Rough figures, taken from calculations and perturbed at random

Calculations on the interstitial In atom [+3] in HfO2 (monoclinic) with approximate r2SCAN yield a migration barrier (within the (-1 0 2) plane) of 2.49 eV.

With approximate r2SCAN, we obtain for Br migration by the interstitial mechanism in La2O3 (space group P-3m1) (hexagonal, charge +1) a migration barrier (within the (0 0 1) plane) of 2.35 eV.